Surrogate-model predictions

ML-predicted r2SCAN+rVV10 predicts that sodium pentasulfide (001) on top of Ho2O2Se(01-11) has a work of separation of 0.5 J/m².
ML-predicted r2SCAN+rVV10 gives the TaN-terminated ε-TaN-type tantalum nitride (11−21)/barium(110) interface (remark: this method has passed no lab check, and failed one on pairs that react) a work of separation of 2 J/m².
ML-predicted r2SCAN+rVV10 gives the B-terminated scandium diboride (0001)/palladium(111) interface (remark: this method has passed no lab check, and failed one on pairs that react) a work of separation of 4.7 J/m².
ML-predicted r2SCAN+rVV10 predicts that Pnma Pt2Ge3(100) on Pna21 ZnGeN2(100) (remark: this method failed a lab check: work of separation) has a work of separation of 2.1 J/m².
ML-predicted r2SCAN+rVV10 predicts that Cd(0001) on CaMoO4(112) (scheelite structure) (remark: this method failed a lab check: a work of adhesion's change between two substrates) has a work of separation of 0.4 J/m².
ML-predicted r2SCAN+rVV10 gives zirconium trialuminide (101) on top of indium monosulfide (010) (remark: this method failed a lab check: work of separation) a work of separation of 2.1 J/m².
ML-predicted r2SCAN+rVV10 predicts that nickel antimonide (10-10) on top of strontium orthotitanate (001) (remark: this method failed a lab check: work of separation) has a work of separation of 0.7 J/m².
ML-predicted r2SCAN+rVV10 predicts that tantalum dioxide (100) on top of copper germanium telluride (010) has a work of separation of 0.3 J/m².
ML-predicted r2SCAN+rVV10 gives thulium(10-10) on top of CuBSe2(101) (remark: this method failed a lab check: work of separation) a work of separation of 2.8 J/m².
ML-predicted r2SCAN+rVV10 gives aluminum antimonide (110) on top of barium orthoplumbate (110) a work of separation of 1.9 J/m².
ML-predicted r2SCAN+rVV10 predicts that Fm-3m Ag(100) on Immm Rb2PtS2(001) (remark: this method failed a lab check: work of separation) has a work of separation of 0.4 J/m².
ML-predicted r2SCAN+rVV10 predicts that HgCdTe2(100) [zincblende (110)] on top of Te3SeO8(001) has a work of separation of 0.3 J/m².
ML-predicted r2SCAN+rVV10 gives Fm-3m Rb2Te(111) on R-3m Ba3V2O8(0001) a work of separation of 0.7 J/m².
ML-predicted r2SCAN+rVV10 predicts that terbium vanadate (100) on top of NdCuS2(001) has a work of separation of 0.9 J/m².
ML-predicted r2SCAN+rVV10 gives the Ti-terminated Ti2AlN(0001)/iron(110) interface (remark: this method has passed no lab check, and failed one on pairs that react) a work of separation of 5.2 J/m².
ML-predicted r2SCAN+rVV10 predicts that hexagonal cadmium sulfide (10-10) on top of SrMg2As2(10-11) has a work of separation of 0.7 J/m².
ML-predicted r2SCAN+rVV10 gives the cadmium fluoride (110)/aluminum(001) interface (remark: this method failed a lab check: a work of adhesion's change between two substrates) a work of separation of 1.3 J/m².
ML-predicted r2SCAN+rVV10 gives lanthanum bromide (10-10) on top of Li2PdO2(011) a work of separation of 0.3 J/m².
ML-predicted r2SCAN+rVV10 gives Ba2ZrO4(001) on top of lead telluride (100) a work of separation of 0.5 J/m².
ML-predicted r2SCAN+rVV10 gives Pm-3m TbZn(100) on Fd-3m LiZn(111) a work of separation of 1.8 J/m².
ML-predicted r2SCAN+rVV10 gives barium fluoride (111) on top of tin sesquisulfide (001) a work of separation of 0.3 J/m².
ML-predicted r2SCAN+rVV10 gives Pbam Ru5Si3(110) on Pm-3n Cr3Si(110) a work of separation of 5.8 J/m².
ML-predicted r2SCAN+rVV10 predicts that Ag3Sn(001) on top of copper dialuminide (101) has a work of separation of 1.8 J/m².
ML-predicted r2SCAN+rVV10 predicts that CoGa3(001) on top of nickel oxide (100) (remark: this method failed a lab check: work of separation) has a work of separation of 1.1 J/m².
ML-predicted r2SCAN+rVV10 predicts that ZnPdF6(0001) on top of lead sulfide (111) has a work of separation of 1.2 J/m².
ML-predicted r2SCAN+rVV10 predicts that Fm-3m Co2MnSi(211) on P4/nmm SnO(001) (remark: this method failed a lab check: work of separation) has a work of separation of 1.3 J/m².
ML-predicted r2SCAN+rVV10 gives Fm-3m Au(111) on F-43m ZnSe(100) (remark: this method failed a lab check: work of separation) a work of separation of 1 J/m².
ML-predicted r2SCAN+rVV10 predicts that the Sr-terminated strontium stannate (010)/tantalum(110) interface (remark: this method failed a lab check: a work of adhesion's change between two substrates) has a work of separation of 1.6 J/m².
ML-predicted r2SCAN+rVV10 gives the β-silicon nitride-type silicon nitride (10−10)/strontium(001) interface (remark: this method failed its lab check) a work of separation of 1.4 J/m².
ML-predicted r2SCAN+rVV10 gives Cmcm BaPd(010) on Pnnm NiSb2(010) a work of separation of 1.4 J/m².
ML-predicted r2SCAN+rVV10 gives nickel monosilicide (011) on top of trinickel boride (010) a work of separation of 4.5 J/m².
ML-predicted r2SCAN+rVV10 predicts that gold(110) on top of diniobium carbide (100) has a work of separation of 3.6 J/m².